* Cs$_{4}$Te$_{3}$S$_{3}$ (P2$_{1}$/m): ML-HSE06 predicted VBM–CBM gap 1.77 eV
* S2I2 (Aea2), (100) surface: ML-r²SCAN+rVV10 surface energy per unit area 0.15 J m⁻²
* Cu2CdSiTe4 (I-42m), P on Si's site: ML-r²SCAN+rVV10 with HSE06 band edges (remark: further charges may be stable) (0/−1) acceptor level above the valence band 0.99 eV
* amorphous SiO$_{1.405}$N$_{0.396}$: ML-r2SCAN (remark: a learned potential made the glass) energy of formation per atom -2.41 eV/atom
* amorphous Al73As27 oxynitride with 24% N: an ML model of a learned potential mass density 3.40 g/cm3
* crystalline Nb3Ta on amorphous HfO2: ML-r2SCAN (remark: a learned potential made the glass; this method failed a lab check) effective metal work function 3.76 eV
* PbSm2ZrO7 (Imma, orthorhombic): ML-HSE06 (remark: 4f levels left out) predicted VBM–CBM gap 3.28 eV
* Ti(0001)/ML WSe$_{2}$ junction: ML-r²SCAN+rVV10 rigid work of separation 1.61 J m⁻²
* Ga$_{8}$Sb$_{7}$P (F$\bar{4}$3m), neutral P-site vacancy (VP), phosphorus chemical potential at its upper limit: ML-r2SCAN E$_{f}$ 3.05 eV
* amorphous Si59B21Ge20 oxide: ML-r2SCAN (remark: a learned potential made the glass) total dielectric constant (electronic + ionic) 4.03
* tetragonal ZrAl$_{3}$(101) deposited on orthorhombic Si$_{2}$CN$_{4}$(100): ML-r²SCAN+rVV10 with HSE06 band edges (remark: this method failed a lab check) E$_{c}$ − E$_{F}$ at the interface 2.75 eV
* monolayer arsenene on Bi(0001): ML-r²SCAN+rVV10 with HSE06 band edges (remark: this method failed a lab check) E$_{c}$ − E$_{F}$ at the interface 0.52 eV
* CuCd$_{2}$InSe$_{4}$ (copper cadmium indium selenide) (I$\bar{4}$2m), Cu-on-Cd antisite (CuCd): ML-r²SCAN with HSE06 band edges (remark: further charges may be stable) (0/−1) acceptor level above the valence band 0.39 eV
* RbGaCl4 (Pnma): ML-r²SCAN+U+rVV10 effective mass of holes 5.2 mₑ
* Ag$_{2}$Cr$_{3}$VS$_{8}$ (silver chromium vanadium sulfide) (Pm): ML-r2SCAN ΔE$_{f}$ -0.81 eV/atom
* tetragonal Sr$_{4}$As$_{2}$O(001)/orthorhombic ScAlO$_{3}$(001): ML-r²SCAN+rVV10 with HSE06 band edges barrier height for holes going from Sr$_{4}$As$_{2}$O to ScAlO$_{3}$ 3.18 eV
* amorphous Si$_{0.74}$Ti$_{0.14}$La$_{0.12}$O$_{1.203}$N$_{0.491}$: ML-r2SCAN (remark: a learned potential made the glass) predicted band gap including tail states 2.19 eV
* crystalline W3Nb on amorphous ZrO2: ML-r2SCAN (remark: a learned potential made the glass; this method failed a lab check) effective metal work function 3.90 eV
* Bi$_{6}$O$_{8}$S (R$\bar{3}$), neutral S-site vacancy (VS), sulfur chemical potential at its upper limit: ML-r2SCAN E$_{f}$ 2.81 eV
* Ca$_{2}$RhSi$_{3}$ (calcium rhodium silicide) (Fmmm): ML-r2SCAN ΔE$_{f}$ -0.70 eV/atom
* Sr2Lu5Sc4B9O29 (P21/c), interstitial O: ML-r²SCAN with HSE06 band edges (remark: further charges may be stable) (+1/0) donor level above the valence band 0.89 eV
* amorphous Al60W20Ir13Si7 oxide: ML-r²SCAN+rVV10 (remark: a learned potential made the glass) ΔE$_{form}$ -2.73 eV/atom
* CaMo2O4 (Pmmn): ML-r²SCANh ε$_{∞}$ 4.98
* Rb3Ra9EuV2Sn3O20 (R3m): ML-r²SCAN+U predicted VBM–CBM gap 0.35 eV